Rough figures, taken from calculations and perturbed at random

approximate HSE06 run on β-Si3N4 (P63/m), interstitial H atom directly beside an extra H atom between lattice sites finished: charge-conserving binding energy for H_i(+1) + H_i(+1) → H_i–H_i(+2) = -0.84 eV
approximate HSE06 run on bulk 2H-WS2, first-neighbour pair formed by a single Nb atom replacing W and O on the S sublattice finished: neutral complex dissociation energy = 0.41 eV
approximate r2SCAN run on Co (P63/mmc), vacancy-assisted Ga on Co sites (with V_Co), hcp finished: long-range migration barrier (in all three dimensions) = 0.75 eV
approximate r2SCAN run on Al2O3, Hf_Al–V_Al complex, q = -2, θ-phase finished: activation energy for migration (along [0 1 0]) = 2.88 eV
approximate HSE06 run on bulk hexagonal BN, complex of a N_B substitution and a vacancy on the boron site (remark: v_B can rearrange into a lower defect) finished: binding energy (positive if they attract) (between neutral defects) = 2.55 eV
approximate HSE06 run on alpha-quartz SiO2 (P3221), first-neighbour pair formed by a single Al atom replacing Si and B substituting for Si finished: pair binding energy for a Fermi level at mid-gap = -1.33 eV
approximate HSE06 run on Hf0.5Zr0.5O2 in hafnia's polar orthorhombic form, with Hf and Zr in alternate (001) planes, Ga on Hf's site next to Mg on Hf's site (remark: the host may rearrange around Ga_Hf–Mg_Hf(-1); the host may rearrange around Mg_Hf(0)) finished: energy released by the reaction Ga_Hf(-1) + Mg_Hf(0) → Ga_Hf–Mg_Hf(-1) = 0.62 eV
approximate r2SCAN run on TaC, Cu on Ta moving with a neighbouring V_Ta, rock-salt finished: activation energy for migration (in all three dimensions) = 4.28 eV